Rh2Sn in contact with BeTe(110) / ML-r2SCAN / interfacial energy: 0.76 J m⁻²
Fe5Ta3O15 (P21/c), (001) surface / ML-r2SCAN / ionization energy: 6.61 eV
R-3 Mo3Te4(01-12) on P6/mmm LaCu2(10-11) / ML-r2SCAN+rVV10 (remark: this method failed a lab check) / ideal work of separation: 1.59 J m⁻²
KBi3O4Cl2 (P1) / ML-HSE06 / estimated Eg: 3.52 eV